{"formula": "strontium chromium telluride SrCr2Te4", "sg": "No. 74", "xc": "ML-r2SCAN+rVV10", "λ × ρ_0 [×10⁻¹⁶ Ω m²]": 89}
{"formula": "MgSe2Ru", "sg": "No. 123", "xc": "ML-r²SCAN", "λ × ρ_0 [×10⁻¹⁶ Ω m²]": 24}
{"formula": "Sc4Ti2Ga3Ni3WN", "sg": "P1", "xc": "ML-r²SCAN", "λ × ρ_0 [×10⁻¹⁶ Ω m²]": 30}
{"formula": "LaRu4Al", "sg": "Cmmm", "xc": "ML-r²SCAN", "λ × ρ_0 [×10⁻¹⁶ Ω m²]": 12}
{"formula": "K3CrOs2O9", "sg": "I-42m", "xc": "ML-r²SCAN", "λ × ρ_0 [×10⁻¹⁶ Ω m²]": 34}
{"formula": "intermetallic LaYMg5In7", "sg": "No. 44", "xc": "ML-r²SCAN", "λ × ρ_0 [×10⁻¹⁶ Ω m²]": 21}
{"formula": "calcium nickel silver germanide CaNiAgGe", "sg": "No. 139", "xc": "ML-r²SCAN", "λ × ρ_0 [×10⁻¹⁶ Ω m²]": 13}
{"formula": "intermetallic ZrRh4Zn3", "sg": "No. 123", "xc": "ML-r²SCAN", "λ × ρ_0 [×10⁻¹⁶ Ω m²]": 15}
{"formula": "intermetallic PtAg4Au5", "sg": "No. 123", "xc": "ML-r²SCAN", "λ × ρ_0 [×10⁻¹⁶ Ω m²]": 11}
{"formula": "intermetallic Fe2Au3Sn", "sg": "No. 65", "xc": "ML-r²SCAN", "λ × ρ_0 [×10⁻¹⁶ Ω m²]": 15}
{"formula": "strontium palladium nickel phosphide Sr2PdNi4P3", "sg": "No. 115", "xc": "ML-r²SCAN", "λ × ρ_0 [×10⁻¹⁶ Ω m²]": 14}
{"formula": "intermetallic Co5Mn2Ga", "sg": "No. 38", "xc": "ML-r²SCAN", "λ × ρ_0 [×10⁻¹⁶ Ω m²]": 12}
{"formula": "Sc24Te16Se7S", "sg": "No. 187", "xc": "ML-r2SCAN+rVV10", "λ × ρ_0 [×10⁻¹⁶ Ω m²]": 34}
{"formula": "Y4HfZrCu9Pt9", "sg": "P42/nnm", "xc": "ML-r²SCAN", "λ × ρ_0 [×10⁻¹⁶ Ω m²]": 19}
{"formula": "strontium nickel aluminum silicide SrNiAl4Si2", "sg": "No. 111", "xc": "ML-r²SCAN", "λ × ρ_0 [×10⁻¹⁶ Ω m²]": 29}
{"formula": "Ti2CuBe3", "sg": "P63/mmc", "xc": "ML-r²SCAN", "λ × ρ_0 [×10⁻¹⁶ Ω m²]": 15}
{"formula": "hafnium lithium silicide Hf5LiSi3", "sg": "No. 193", "xc": "ML-r²SCAN", "λ × ρ_0 [×10⁻¹⁶ Ω m²]": 19}
{"formula": "Ca6Sn5", "sg": "Ibam", "xc": "ML-r²SCAN", "λ × ρ_0 [×10⁻¹⁶ Ω m²]": 52}
{"formula": "La6Ti2In27Ge3Pt9", "sg": "P3m1", "xc": "ML-r²SCAN", "λ × ρ_0 [×10⁻¹⁶ Ω m²]": 34}
{"formula": "Sr3LaSn12", "sg": "P2/m", "xc": "ML-r²SCAN", "λ × ρ_0 [×10⁻¹⁶ Ω m²]": 20}
{"formula": "intermetallic SrNiIn4", "sg": "No. 51", "xc": "ML-r²SCAN", "λ × ρ_0 [×10⁻¹⁶ Ω m²]": 23}
{"formula": "ordered Al2.4Ga1.6Ge3", "sg": "No. 227", "xc": "ML-r²SCAN", "λ × ρ_0 [×10⁻¹⁶ Ω m²]": 48}
{"formula": "niobium arsenide Nb5As3", "sg": "No. 62", "xc": "ML-r²SCAN", "λ × ρ_0 [×10⁻¹⁶ Ω m²]": 28}
{"formula": "intermetallic Fe4Co2CuAg2", "sg": "No. 25", "xc": "ML-r²SCAN", "λ × ρ_0 [×10⁻¹⁶ Ω m²]": 11}
{"formula": "intermetallic Sc12Pt6Al", "sg": "No. 221", "xc": "ML-r²SCAN", "λ × ρ_0 [×10⁻¹⁶ Ω m²]": 35}
{"formula": "intermetallic Au8Zn", "sg": "No. 71", "xc": "ML-r²SCAN", "λ × ρ_0 [×10⁻¹⁶ Ω m²]": 10}
{"formula": "CaSnS2F", "sg": "No. 129", "xc": "ML-r2SCAN+rVV10", "λ × ρ_0 [×10⁻¹⁶ Ω m²]": 30}
{"formula": "barium rhodium boride BaRh12B6", "sg": "No. 166", "xc": "ML-r²SCAN", "λ × ρ_0 [×10⁻¹⁶ Ω m²]": 14}
{"formula": "La4In3Sb", "sg": "Cmmm", "xc": "ML-r²SCAN", "λ × ρ_0 [×10⁻¹⁶ Ω m²]": 33}
{"formula": "intermetallic Sc3Ru2Pt", "sg": "No. 123", "xc": "ML-r²SCAN", "λ × ρ_0 [×10⁻¹⁶ Ω m²]": 13}
{"formula": "intermetallic Sr5Au2Sn", "sg": "No. 140", "xc": "ML-r²SCAN", "λ × ρ_0 [×10⁻¹⁶ Ω m²]": 43}
{"formula": "MnNi4In", "sg": "C2/m", "xc": "ML-r²SCAN", "λ × ρ_0 [×10⁻¹⁶ Ω m²]": 12}